Estimates for ideal, clean interfaces

CaHI (001) [P4/nmm] covered by CuBr (110) [F-43m] by ML-estimated r²SCAN+rVV10 → work of separation 0.18 J/m²
Nb<sub>3</sub>B<sub>2</sub> (111) [P4/mbm] covered by Pd (111) [Fm-3m] by ML-estimated r²SCAN+rVV10 → work of separation 4.95 J/m²